Surrogate-model predictions for real and hypothetical materials:

[ML-r2SCAN+rVV10 shifted to the HSE06 gap] YI3 (space group P-31m): Abbe's number = 16
[ML-r2SCAN+U shifted to the HSE06 gap] LiGdMo3Se2O14 (space group P-1): Abbe's number = 21
[ML-r2SCAN shifted to the HSE06 gap] CuZr₂O₅ (space group P2₁2₁2₁, orthorhombic): Abbe's number = 27
[ML-r2SCAN+rVV10 shifted to the HSE06 gap] Cs3ReHgSbCl12 (space group Cc): Abbe's number = 13
[ML-r2SCAN shifted to the HSE06 gap] CsTa₅O₁₃ (space group Pbcm, orthorhombic): Abbe's number = 31
[ML-r2SCAN shifted to the HSE06 gap] InHfF₅ (space group P2₁/c, monoclinic): Abbe's number = 23
[ML-r2SCAN+rVV10 shifted to the HSE06 gap] Cs₂MoO₂S₂ (space group P2₁/c, monoclinic): Abbe's number = 12
[ML-r2SCAN shifted to the HSE06 gap] Y₂W₂O₇(PbO₃)₂ (space group P1̄, triclinic): Abbe's number = 19
[ML-r2SCAN+rVV10 shifted to the HSE06 gap] Rb₂AgScCl₆ (space group P3̄m1, trigonal): Abbe's number = 36
[ML-r2SCAN+rVV10 shifted to the HSE06 gap] C₁₂H₁₃PuLa₂O₄ (space group P2₁, monoclinic): Abbe's number = 22
[ML-r2SCAN+U shifted to the HSE06 gap] CoSnF6 (space group R-3): Abbe's number = 61
[ML-r2SCAN shifted to the HSE06 gap] VGaO₄ (space group I4̄, tetragonal): Abbe's number = 25
[ML-r2SCAN+rVV10 shifted to the HSE06 gap] Te₆O₁₁Br₂ (space group Cmcm, orthorhombic): Abbe's number = 18
[ML-r2SCAN shifted to the HSE06 gap] Sc₄Mn₃In₂Se₆O₆ (space group P4̄m2, tetragonal): Abbe's number = 9
[ML-r2SCAN shifted to the HSE06 gap] Sc₂CdB₁₀O₁₉ (space group C2, monoclinic): Abbe's number = 63
[ML-r2SCAN+U+rVV10 shifted to the HSE06 gap] ZrV2O6 (space group Pbca): Abbe's number = 11
[ML-r2SCAN+rVV10 shifted to the HSE06 gap] BaSrTe₂O₆ (space group P1̄, triclinic): Abbe's number = 29
[ML-r2SCAN+U shifted to the HSE06 gap] PbFe₃O(AsO₄)₃ (space group P2₁/m, monoclinic): Abbe's number = 18
[ML-r2SCAN+U shifted to the HSE06 gap] BaMoF₆ (space group R3̄, rhombohedral): Abbe's number = 49
[ML-r2SCAN+rVV10 shifted to the HSE06 gap] C₆H₁₅N₃O₇ (space group P2₁, monoclinic): Abbe's number = 54
[ML-r2SCAN+rVV10 shifted to the HSE06 gap] C₆H₁₂Na₂O₁₂S₂ (space group P1̄, triclinic): Abbe's number = 27
[ML-r2SCAN+U shifted to the HSE06 gap] CaPtInF6 (space group P-31c): Abbe's number = 16
[ML-r2SCAN+U shifted to the HSE06 gap] TiC₂O₆ (space group P2/c, monoclinic): Abbe's number = 17
[ML-r2SCAN shifted to the HSE06 gap] SrIn₄Se₇ (space group Pmn2₁, orthorhombic): Abbe's number = 8